Estimates for ideal, clean interfaces

{"compound": "P63/mmc V2GaC(0001) on P-3m1 BaMg2P2(10-11)", "method": "ML-r2SCAN+rVV10", "remark": "this method failed a lab check: work of separation", "work of separation [J/m²]": 1.9}
{"compound": "Ta(110)/layered boron nitride-structured BN(0001) interface", "method": "ML-r2SCAN+rVV10", "remark": "this method failed its lab check", "work of separation [J/m²]": 0.4}